Compound	Space group	System	Functional	γ_surf [J m⁻²]
copper gold chromium oxide CuAuCrO5	R-3	(0001) slab	ML-r²SCAN+U	0.26
titanium molybdenum carbide Ti2MoC2	R-3m	(01-18) slab	ML-r²SCAN	2.20
palladium tin fluoride PdSnF4	Pnna	(111) slab	ML-r²SCAN	0.32
AuRhIn2 intermetallic	Cmcm	(112) slab	ML-r²SCAN	0.92
Sn4AsSeS2	P2/m	(121) slab	ML-r²SCAN+rVV10	0.37
copper bismuth antimonide Cu3Bi2Sb3	C2/c	(010) slab	ML-r²SCAN	0.38
AcI	P63/mmc	(0001) surface	ML-r²SCAN+rVV10	0.42
praseodymium rhodium silicide PrRh2Si2	I4/mmm	(101) slab	ML-r²SCAN	1.86